# Learned estimates of DFT results for known or invented materials (not first-principles results)

compound, theory, remark, effective work function [eV]
largely disordered LuSi on amorphous Al2O3 with 2 O/nm² between them, ML-DFT (r2SCAN), a learned potential made the glass; this method failed a lab check, 3.43
Ba3Ta–a-HfO2 interface, ML-DFT (r2SCAN), a learned potential made the glass; this method failed a lab check, 3.25
Sc3Mg on amorphous ZrO2 with 4.5 O/nm² between them, ML-DFT (r2SCAN), a learned potential made the glass; this method failed a lab check, 3.48
crystalline Sn3Al–a-HfO2 interface, ML-DFT (r2SCAN), a learned potential made the glass; this method failed a lab check, 3.85
Zn3La on amorphous HfO2, ML-DFT (r2SCAN), a learned potential made the glass; this method failed a lab check, 3.35
crystalline Ir3Cu–a-ZrO2 interface, ML-DFT (r2SCAN), a learned potential made the glass; this method failed a lab check, 4.87
crystalline WZr–a-Al2O3 interface, ML-DFT (r2SCAN), a learned potential made the glass; this method failed a lab check, 3.77
crystalline IrNi–a-Al2O3 interface, ML-DFT (r2SCAN), a learned potential made the glass; this method failed a lab check, 5.13
Bi3Si on amorphous Al2O3 with 4.5 O/nm² between them, ML-DFT (r2SCAN), a learned potential made the glass; this method failed a lab check, 4.77
Tc3Bi on amorphous HfO2, ML-DFT (r2SCAN), a learned potential made the glass; this method failed a lab check, 4.27
Ti3Ni–a-HfSiO4 interface, ML-DFT (r2SCAN), a learned potential made the glass; this method failed a lab check, 3.94
"crystalline AuMo–a-Al2O3 interface, with 2 interfacial O atoms per nm²", ML-DFT (r2SCAN), a learned potential made the glass; this method failed a lab check, 4.90
TaZr–a-HfSiO4 interface, ML-DFT (r2SCAN), a learned potential made the glass; this method failed a lab check, 3.96
SnTi–a-Al2O3 interface, ML-DFT (r2SCAN), a learned potential made the glass; this method failed a lab check, 4.12
CuW on amorphous ZrO2, ML-DFT (r2SCAN), a learned potential made the glass; this method failed a lab check, 4.02
MoLu–a-HfO2 interface, ML-DFT (r2SCAN), a learned potential made the glass; this method failed a lab check, 3.35